# Neural-network predictions (not simulated directly)

[ML-r2SCAN with HSE06 band edges] Fe₇BP₁₅ (#58), vacant iron site (remark: further charges may be stable): charge-state transition level (1+/0) referenced to the VBM = 0.60 eV
[ML-r2SCAN meta-GGA] Y₁₂Co₆Te (#141): mean linear CTE at 300 K = 12.2 ppm/K
[ML-r2SCAN+rVV10] KNdGa2SiS7 (Pm): modulus of elasticity in shear = 17.8 GPa
[ML-r2SCAN meta-GGA] Co2AlGe2 (P-3m1), (0001) surface: DFT-r2SCAN adsorption energy of atomic fluorine = -0.46 eV
[ML-r2SCAN meta-GGA] Ca5OSe4 (I4), (001) surface: surface energy per unit area = 0.43 J m-2
[ML-r2SCAN+rVV10 with HSE06 band edges] single-layer PdS₂/VS₂ (remark: this method failed a lab check): Schottky barrier to the conduction band = 1.44 eV
[ML-r2SCAN meta-GGA] Tl dissolved in Co (hcp) at 600 K: grain-boundary segregation free energy ΔG_seg = -0.83 eV
[ML-HSE06 + spin-orbit coupling] junction between GaPSb (Sb content 62.5%) and GaAsSb (Sb content 56.25%) on a (001) Al₀.₅₆₂₅Ga₀.₄₃₇₅As₀.₂₅Sb₀.₇₅ substrate (remark: this method failed a lab check): conduction band offset ΔE_c (positive if lower in the first layer) = -0.18 eV